crystal & space group & functional & result \\
\hline
BaPd$_2$SnCu & P2$_1$/m, monoclinic & ML-r2SCAN+rVV10 & shear modulus 17.9 GPa \\
P2/c ZnWO$_4$ (010)/Fd$\bar{3}$m Si (100) heterostructure & - & ML-r2SCAN+rVV10 with HSE06 band edges & valence offset (film less substrate) -3.47 eV \\